Estimates, from a fitted model

Exercise 4. Use the fact that the ML-estimated volume per atom of Eu$_6$Ti$_3$N$_5$ is 18.4 Å³/atom.